Learned estimates of DFT results for possibly hypothetical materials (not simulated directly).

ML-r2SCAN, quasi-harmonic to first order run on Cr2 Cu2 Si1 V1 (space group R-3m) finished: direction-averaged linear expansion coefficient α_L(300 K) computed with the r2SCAN functional = 12.2 10⁻⁶/K
ML-r²SCAN run on Ce1 O6 Pu2 (space group P-3m1) finished: α_V/3 at 300 K = 9.6 10⁻⁶/K
ML-r²SCAN run on PaCu3 (space group Pmmn) finished: α_V/3 at 300 K = 12.8 10⁻⁶/K
ML-r²SCAN run on SrScZn10Ag2Rh4 (space group P31m) finished: α_V/3 at 300 K = 14.7 10⁻⁶/K
ML-r2SCAN, quasi-harmonic to first order run on C18H20N8O2Pd (space group P-1) finished: direction-averaged linear expansion coefficient α_L(300 K) computed with the r2SCAN functional = 20.9 10⁻⁶/K
ML-r²SCAN run on Ca5 Ga2 O10 Sr2 (space group P4_122) finished: α_V/3 at 300 K = 11.5 10⁻⁶/K
ML-r²SCAN run on Hg1 Te3 Zn2 (space group P-42m) finished: α_V/3 at 300 K = 8.2 10⁻⁶/K
ML-r2SCAN, quasi-harmonic to first order run on Al2 Mg3 Ni3 (space group P4/mmm) finished: direction-averaged linear expansion coefficient α_L(300 K) computed with the r2SCAN functional = 16.1 10⁻⁶/K
ML-r2SCAN, quasi-harmonic to first order run on Bi1 C1 Ge1 Y4 (space group Cmcm) finished: direction-averaged linear expansion coefficient α_L(300 K) computed with the r2SCAN functional = 11.6 10⁻⁶/K
ML-r2SCAN+rVV10 run on RuZn8Ge7As12P4 (space group P1) finished: α_V/3 at 300 K = 6.6 10⁻⁶/K
ML-r2SCAN, quasi-harmonic to first order run on Al1 N3 Tl2 (space group Cmc2_1) finished: direction-averaged linear expansion coefficient α_L(300 K) computed with the r2SCAN functional = 5.7 10⁻⁶/K
ML-r²SCAN run on Y3ScO6 (space group C2/m) finished: α_V/3 at 300 K = 6.9 10⁻⁶/K
ML-r2SCAN, quasi-harmonic to first order run on Ge2 P2 Ti1 Zr1 (space group P-3m1) finished: direction-averaged linear expansion coefficient α_L(300 K) computed with the r2SCAN functional = 11.1 10⁻⁶/K
ML-r2SCAN, quasi-harmonic to first order run on Fe9Co7 (space group Pm-3m) finished: direction-averaged linear expansion coefficient α_L(300 K) computed with the r2SCAN functional = 8.1 10⁻⁶/K
ML-r²SCAN run on Al5 Cr3 O12 (space group Ia-3d) finished: α_V/3 at 300 K = 5.9 10⁻⁶/K
ML-r2SCAN, quasi-harmonic to first order run on Pt3 Te22 (space group Cm) finished: direction-averaged linear expansion coefficient α_L(300 K) computed with the r2SCAN functional = 15.9 10⁻⁶/K
ML-r2SCAN, quasi-harmonic to first order run on Ca2HfZrO6 (space group Fm-3m) finished: direction-averaged linear expansion coefficient α_L(300 K) computed with the r2SCAN functional = 8.0 10⁻⁶/K
ML-r2SCAN, quasi-harmonic to first order run on N4 Rh1 Sc6 (space group I4/mmm) finished: direction-averaged linear expansion coefficient α_L(300 K) computed with the r2SCAN functional = 7.7 10⁻⁶/K
ML-r²SCAN run on Sr2SiGe (space group Pnma) finished: α_V/3 at 300 K = 14.7 10⁻⁶/K
ML-r2SCAN+U run on Sr2MnGe2O7 (space group P-421m) finished: α_V/3 at 300 K = 11.1 10⁻⁶/K
ML-r²SCAN run on In1 Sn3 Zr2 (space group C2/c) finished: α_V/3 at 300 K = 12.2 10⁻⁶/K
ML-r²SCAN run on As2 O5 Si1 (space group C2/c) finished: α_V/3 at 300 K = 14.4 10⁻⁶/K
ML-r2SCAN, quasi-harmonic to first order run on Mn3ZnIr3OsW4 (space group R-3m) finished: direction-averaged linear expansion coefficient α_L(300 K) computed with the r2SCAN functional = 6.9 10⁻⁶/K
ML-r2SCAN, quasi-harmonic to first order run on C1 Sn1 Ti1 Zr1 (space group P6_3/mmc) finished: direction-averaged linear expansion coefficient α_L(300 K) computed with the r2SCAN functional = 7.9 10⁻⁶/K